Values estimated by a neural network for possibly hypothetical materials:

ML-HSE06 + SOC run on Ga0.5625In0.4375P/AlP0.6875As0.3125 heterojunction grown on GaAs(001) (remark: this method failed a lab check) finished: valence band offset ΔEv (positive if lower in AlAs0.3125P0.6875) = 0.30 eV
ML-r2SCAN meta-GGA run on amorphous B68Lu16Ta9Al7 oxide (remark: a learned potential made the glass) finished: DC dielectric constant = 6.72
ML-r2SCAN meta-GGA run on Co8Ge2B3(111) (P4/nmm) finished: surface energy = 2.02 J/m^2
ML-r2SCAN meta-GGA run on La3In4Cu8Ag2Au (P2/m) finished: K0 = 91 GPa
ML-r2SCAN with HSE06's shift run on a-Zr17.9Si7.3Ta4.6Y3.3O66.9 (remark: a learned potential made the glass; this method failed a lab check) finished: estimated Tauc-plot optical bandgap = 5.14 eV
ML-r2SCAN+U run on Mn4Zn2Sn2F17 (P4122) finished: CBM effective mass = 1.13 m0
an ML model of the study of adsorption in HSE06+D4 (starting from r2SCAN's structures) run on Fr2Np2O7(51-2) (C2/m) finished: energy of adsorption of OH from the D4-corrected HSE06 hybrid functional = 1.25 eV
ML-r2SCAN+rVV10 run on Mg4Te3O (Pmm2), neutral Mg vacancy defect (Vac(Mg)), Mg-rich regime finished: ΔEf = 3.82 eV